Learned estimates of DFT results for known or invented materials:

At the ML model of a dielectric-dependent hybrid+SOC level, the Pb0.5Sr0.5HfO3/BiLu0.75Sc0.25O3 interface, coherently strained to (001)-oriented BaSn0.5Ge0.5O3 (remark: this method failed a lab check) shows an electron barrier from the first layer into the second of -0.3 eV.
According to ML-r²SCAN+U, Na3HfSi6Mo3O20 (space group P3) has an electron effective mass of 1.2 m_e.
According to ML-HSE06+SOC, the Al0.375Ga0.625As0.8125P0.1875/MgSe interface, coherently strained to (001)-oriented AlAs0.6875P0.3125 (remark: this method failed a lab check) has an electron barrier from the first layer into the second of -0.1 eV.
According to ML-r²SCAN with HSE06 band edges, Eu on Pb's site in Pb3ZrTi2O9 (space group Pmm2) (remark: further charges may be stable) has a transition level above valence band (+1/0) of 1.8 eV.
At the ML-r2SCAN level, amorphous SiO2/HfO2 with an oxide layer of 75% P and 25% Ti (remark: a learned potential made the glass; this method failed a lab check; the HfO2 is largely crystalline) shows a threshold shift of -0.42 V.
At the ML-r2SCAN level, CaPoO3 (space group Pna21) shows an electronic permittivity of 4.3.
At the ML-r²SCAN+rVV10 level, elpasolite Cs2LiGdBr6 shows an electron effective mass of 17 m_e.
According to ML-r²SCAN+rVV10 with HSE06 band edges, the cubic CsAu (110)/orthorhombic Sb2Se3 (100) heterojunction has a valence offset (film less substrate) of 0.8 eV.
At the ML-HSE06+SOC level, the CdTe0.3125S0.6875/Al0.4375In0.5625As interface, coherently strained to (001)-oriented Al0.375Ga0.625As (remark: this method failed a lab check) shows an electron barrier from the first layer into the second of 0.5 eV.
According to ML-r²SCAN with hybrid band edges, the 1L MoS2–Si0.7Al0.3S1.85 interface (remark: a learned potential made the glass; this method failed a lab check) has an electron barrier of 1.9 eV.
According to ML-r²SCAN+rVV10, Sn6SiO8(210) surface (space group F-43m) has an ionization potential of 5.0 eV.
At the ML-r²SCAN+rVV10 level, a-Ga25.6Al14.4O60 (remark: a learned potential made the glass) shows a Young's modulus of 129 GPa.
According to ML-r2SCAN, Nb5As3P (space group P2/c) has a shear modulus of 89 GPa.
At the ML-r2SCAN level, Cd2LaAg5S6 (space group I422) shows an electronic permittivity of 7.6.
At the ML-HSE06+SOC level, the Ge0.78125Si0.21875/Sn interface, coherently strained to (001)-oriented Si (remark: this method failed a lab check) shows an electron barrier from the first layer into the second of -0.1 eV.
At the ML-r²SCAN on a learned potential's paths level, Al_i migration in AlInFePt (space group Pm-3m) (path: the easiest) shows a migration barrier of 0.7 eV.